Surrogate-model predictions

formula	theory	remark	result
film of hexagonal yttrium disilicide (10-10) on monoclinic Pt5Se4(001)	ML-estimated r²SCAN+rVV10	-	separation work 1.65 J m⁻²
film of body-centered cubic lithium(110) on 2H delafossite silver aluminate (10-10)	ML-estimated r²SCAN+rVV10	this method failed a lab check: work of separation	separation work 1.87 J m⁻²
film of cubic YMg(110) on rhombohedral sodium yttrium sulfide (10-14)	ML-estimated r²SCAN+rVV10	this method failed a lab check: work of separation	separation work 0.94 J m⁻²
zirconium(0001)/gallium oxide (010) (β-gallia structure) interface	ML-estimated r²SCAN+rVV10	this method failed a lab check: a work of adhesion's change between two substrates	ideal work of separation (W_sep) 4.22 J m⁻²
film of cubic ruthenium monosilicide (100) on A-Nd2O3(0001)	ML-estimated r²SCAN+rVV10	-	separation work 1.51 J m⁻²
thallium(0001)/TiSi-terminated pentatitanium trisilicide (10−11) (Mn5Si3 type) interface	ML-estimated r²SCAN+rVV10	this method has passed no lab check, and failed one on pairs that react	ideal work of separation (W_sep) 1.55 J m⁻²
film of H-phase Ti2AlN(0001) on hexagonal Zr5Si3(0001)	ML-estimated r²SCAN+rVV10	-	separation work 4.23 J m⁻²
film of NaCl-type indium monotelluride (100) on tetragonal palladium sulfide (101)	ML-estimated r²SCAN+rVV10	this method failed a lab check: work of separation	separation work 1.03 J m⁻²